Properties predicted by machine learning for known or invented materials (not simulated directly):

We ran ML-r2SCAN+U and HSE06 on Ba$_2$Ga$_2$Hf$_4$O$_{13}$ (C2/m) and found that its electronic dielectric constant is 3.58. We ran ML-r2SCAN meta-GGA on PbIn$_3$Te$_4$(110) surface (Pm-3m) and found that its r²SCAN ΔE$_{ads}$(O) is 1.25 eV. When Pnma Sr2Sn(101) grown on P63/mmc BaNiO3(10-10) is calculated with ML-r2SCAN+rVV10 with HSE06 band edges, the ΔE$_v$ (Sr$_2$Sn relative to BaNiO$_3$) is 2.73 eV. We ran ML-r2SCAN+rVV10 on two-layer VS$_3$ (remark: this method failed a lab check) and found that its W$_{sep}$ is 0.343 J/m^2.